Surrogate-model predictions

ML-predicted r²SCAN+rVV10 gives a tetragonal TiAl3(001)/cubic Fe(100) junction an ideal work of separation of 4.31 J m⁻².
ML-predicted r²SCAN+rVV10 gives a tetragonal CoPt(101)/rhombohedral RbNdS2(0001) junction (remark: this method failed a lab check: work of separation) an ideal work of separation of 0.41 J m⁻².
ML-predicted r²SCAN+rVV10 predicts that a trigonal Er2O2Se(0001)/monoclinic BiO2(111) junction has an ideal work of separation of 1.77 J m⁻².
ML-predicted r²SCAN+rVV10 predicts that P63/mmc Nd(0001) on Pm-3m HoRh(111) has an ideal work of separation of 2.88 J m⁻².
ML-predicted r²SCAN+rVV10 gives P63/mcm Sc5Ge3(10-11) on P-421m BaTe3(100) (remark: this method failed a lab check: work of separation) an ideal work of separation of 2.04 J m⁻².
ML-predicted r²SCAN+rVV10 gives a W(100) (Pm-3n)/tetragonal Fe2B(001) junction an ideal work of separation of 6.15 J m⁻².
ML-predicted r²SCAN+rVV10 predicts that a cubic YPd3(110)/cubic LiF(100) junction (remark: this method failed a lab check: work of separation) has an ideal work of separation of 0.78 J m⁻².
ML-predicted r²SCAN+rVV10 gives Bi(0001) on top of Mo-terminated Mo3Si(001) (remark: this method has passed no lab check, and failed one on pairs that react) an ideal work of separation of 2.03 J m⁻².